| crystal | space group | system | functional | remark | result |
|---|---|---|---|---|---|
| ordered Cd0.5Zn0.5Se | Cm, No. 8 | vanadium dopant on a Zn site, in the growth that favours it most | ML-r2SCAN+rVV10 with HSE06 band edges | further charges may be stable | formation energy with Fermi level in mid gap 0.82 eV |
| InAs | P63mc | interstitial Pd | an ML model of the study of a defect (r2SCAN+rVV10, against HSE06's band edges) | further charges may be stable | defect's formation energy in mid-gap, under the growth that favours it 1.60 eV |
| SrHfS3 (strontium hafnium sulfide) | Pnma, No. 62 | Nd dopant on a Sr site, in the growth that favours it most | ML-r2SCAN with HSE06 band edges | further charges may be stable | formation energy with Fermi level in mid gap -0.93 eV |
| Bi2Te3 (bismuth telluride) | R-3m, No. 166 | Sn dopant on a Bi site, in the growth that favours it most | ML-r2SCAN+rVV10 with HSE06 band edges | further charges may be stable | formation energy with Fermi level in mid gap 0.08 eV |
| BiAsO3 | P2/c, No. 13 | antisite As on the Bi sublattice, in the growth that favours it most | ML-r2SCAN with HSE06 band edges | further charges may be stable | formation energy with Fermi level in mid gap 0.58 eV |
| Be5MgO6 | C2/m | Sm on Mg's site, in the growth that favours it most | ML-r2SCAN with HSE06 band edges | further charges may be stable | formation energy with Fermi level in mid gap 2.30 eV |
| SrS (strontium sulfide) | Fm-3m, No. 225 | N dopant on a S site, in the growth that favours it most | ML-r2SCAN+rVV10 with HSE06 band edges | further charges may be stable | formation energy with Fermi level in mid gap 1.43 eV |
| ordered Zr0.125Hf0.875O2 | Immm, No. 71 | H dopant on an O site, in the growth that favours it most | ML-r2SCAN with HSE06 band edges | further charges may be stable | formation energy with Fermi level in mid gap -0.11 eV |
| CdO (cadmium oxide) | P6_3/m, No. 176 | Pr dopant on a Cd site, in the growth that favours it most | ML-r2SCAN with HSE06 band edges | further charges may be stable | formation energy with Fermi level in mid gap -0.70 eV |
| ordered Mg0.25Cd0.75Te | Amm2, No. 38 | Sm dopant on a Cd site, in the growth that favours it most | ML-r2SCAN+rVV10 with HSE06 band edges | further charges may be stable | formation energy with Fermi level in mid gap 1.08 eV |
| MoSeS (molybdenum sulfide selenide) | P6_3mc, No. 186 | Hf dopant on a Mo site, in the growth that favours it most | ML-r2SCAN+rVV10 with HSE06 band edges | further charges may be stable | formation energy with Fermi level in mid gap 1.63 eV |
| Bi6HfO8(PO4)2 | C2, No. 5 | Bi monovacancy, in the growth that favours it most | ML-r2SCAN with HSE06 band edges | further charges may be stable | formation energy with Fermi level in mid gap 1.90 eV |
| Ca3WO6 (tricalcium tungstate) | R-3, No. 148 | N dopant on an O site, in the growth that favours it most | ML-r2SCAN with HSE06 band edges | further charges may be stable | formation energy with Fermi level in mid gap 2.11 eV |
| NbS4 | C2/c, No. 15 | N dopant on a S site, in the growth that favours it most | ML-r2SCAN+rVV10 with HSE06 band edges | further charges may be stable | formation energy with Fermi level in mid gap 2.50 eV |
| BaNa3LiAg3Sb3 | P-1, No. 2 | Y dopant on a Li site, in the growth that favours it most | ML-r2SCAN+rVV10 with HSE06 band edges | further charges may be stable | formation energy with Fermi level in mid gap 1.87 eV |
| Ni2MoO5 | Ama2, No. 40 | Cl dopant on an O site, in the growth that favours it most | ML-r2SCAN with HSE06 band edges | further charges may be stable | formation energy with Fermi level in mid gap 1.18 eV |
| InP | F-43m | Se on P's site | an ML model of the study of a defect (r2SCAN+rVV10, against HSE06's band edges) | further charges may be stable | defect's formation energy in mid-gap, under the growth that favours it -0.13 eV |
| CsSb(PO4)2 | P-3, No. 147 | C dopant on a Sb site, in the growth that favours it most | ML-r2SCAN with HSE06 band edges | further charges may be stable | formation energy with Fermi level in mid gap 2.09 eV |
| La6Al2SiS14 | P3, No. 143 | La monovacancy, in the growth that favours it most | ML-r2SCAN+rVV10 with HSE06 band edges | further charges may be stable | formation energy with Fermi level in mid gap 1.49 eV |
| C12H14N6Ni | P-1, No. 2 | Co dopant on a Ni site | an ML model of the study of a defect (r2SCAN, against HSE06's band edges) | further charges may be stable | defect's formation energy in mid-gap, under the growth that favours it 0.93 eV |
| CdS (cadmium sulfide) | F-43m, No. 216 | Cd monovacancy, in the growth that favours it most | ML-r2SCAN with HSE06 band edges | further charges may be stable | formation energy with Fermi level in mid gap 2.22 eV |
| CaIn2O4 (calcium indate) | P2_1/c, No. 14 | antisite Ca on the In sublattice, in the growth that favours it most | ML-r2SCAN with HSE06 band edges | further charges may be stable | formation energy with Fermi level in mid gap 0.98 eV |
| ordered ZnTe0.75Se0.25 | P-43m, No. 215 | H interstitial | an ML model of the study of a defect (r2SCAN+rVV10, against HSE06's band edges) | further charges may be stable | defect's formation energy in mid-gap, under the growth that favours it 2.13 eV |
| KNa2P3O9 | P-1 | N on O's site, in the growth that favours it most | ML-r2SCAN with HSE06 band edges | further charges may be stable | formation energy with Fermi level in mid gap 0.86 eV |